Crystal & Symmetry & Functional & Zero point energy [meV/atom] \\
\hline
In4Se2S3O3 & P21/c & ML-DFT (r2SCAN) & 42.9 \\
CaAgScS3 & P21/m & ML-DFT (r2SCAN) & 34.2 \\
BaPdCl4 & I4/mcm & ML-DFT (r2SCAN) & 29.2 \\
HgZn$_{4}$Te$_{5}$ & R3m & ML-r2SCAN+rVV10 & 22.0 \\
Ca$_{2}$MgMoH$_{6}$ & Fm$\bar{3}$m & ML-DFT (r2SCAN) & 132 \\
BaY$_{2}$B$_{2}$O$_{7}$ & Cmcm & ML-DFT (r2SCAN) & 86 \\
BaSr$_{3}$Cr$_{3}$NiO$_{14}$ & I4$_{1}$/a & ML-DFT (r2SCAN) & 68.1 \\
CeNa$_2$Cl$_6$ & #225 & ML-r2SCAN+U+rVV10 & 26.1 \\
Pr$_{2}$MoO$_{6}$ & P6/mmm & ML-DFT (r2SCAN) & 62.8 \\
Sc$_{2}$TiN$_{3}$ & C2/m & ML-DFT (r2SCAN) & 72.7 \\
Cs$_{2}$Rb$_{2}$BeAs$_{2}$ & R$\bar{3}$m & ML-r2SCAN+rVV10 & 23.7 \\
ThSnBr$_{6}$ & P$\bar{3}$1c & ML-r2SCAN+rVV10 & 16.5 \\